Machine-learning estimates:

Calculations on the (10-2) surface of monoclinic Na<sub>2</sub>SiGeSbS<sub>4</sub> (space group C2/c) with ML-DFT-r2SCAN yield an ionisation energy of 4.66 eV.

Calculations on the (3-1-24) surface of rhombohedral Rb<sub>7</sub>Er<sub>6</sub>IrS<sub>14</sub> (space group R-3) with ML-DFT-r2SCAN (remark: 4f levels left out) yield an ionisation energy of 3.70 eV.

With ML-r2SCAN+rVV10, we obtain for the (010) surface of orthorhombic TiGeTe<sub>4</sub> (space group Cmc2<sub>1</sub>) an ionisation energy of 4.71 eV.

With ML-r2SCAN+rVV10, we obtain for the (010) surface of monoclinic AgMgGaS<sub>3</sub> (space group Cc) an ionisation energy of 6.19 eV.

Calculations on the (10-1) surface of monoclinic NaLi<sub>2</sub>Bi<sub>3</sub>S<sub>6</sub> (space group C2/m) with ML-r2SCAN+rVV10 yield an ionisation energy of 5.05 eV.

Calculations on the (001) surface of monoclinic CsGaTeS (space group Cc) with ML-r2SCAN+rVV10 yield an ionisation energy of 4.62 eV.

Calculations on the (100) surface of ThSiS4 (space group I41/a) with ML-r2SCAN+rVV10 yield an ionisation energy of 6.40 eV.

Calculations on the (010) surface of orthorhombic RaZr<sub>2</sub>O<sub>5</sub> (space group Cmcm) with ML-DFT-r2SCAN yield an ionisation energy of 5.41 eV.

Calculations on the (105) surface of NaCuC2 (space group P4/mmm) with ML-DFT-r2SCAN yield an ionisation energy of 4.16 eV.

With ML-r2SCAN+rVV10, we obtain for the (510) surface of C11H15FN2O5 (space group C2) an ionisation energy of 6.05 eV.

With ML-r2SCAN+U, we obtain for the (001) surface of monoclinic K<sub>2</sub>CaAs<sub>2</sub>O<sub>7</sub> (space group P2<sub>1</sub>/c) an ionisation energy of 6.31 eV.

With ML-DFT-r2SCAN, we obtain for the (100) surface of cubic K<sub>2</sub>NaErF<sub>6</sub> (space group Fm-3m) (remark: 4f levels left out) an ionisation energy of 7.16 eV.

With ML-r2SCAN+rVV10, we obtain for the (10-1) surface of monoclinic CrAsO<sub>2</sub>(OH)<sub>2</sub> (space group P2<sub>1</sub>/c) an ionisation energy of 5.91 eV.

Calculations on the (01-15) surface of rhombohedral BaCaZn<sub>2</sub>O<sub>4</sub> (space group R-3m) with ML-DFT-r2SCAN yield an ionisation energy of 4.10 eV.

Calculations on the (001) surface of C4H10N4O2 (space group P-1) with ML-DFT-r2SCAN yield an ionisation energy of 5.71 eV.

Calculations on the (010) surface of Tl3In2O5(OH)5 (space group Pnma) with ML-r2SCAN+rVV10 yield an ionisation energy of 6.46 eV.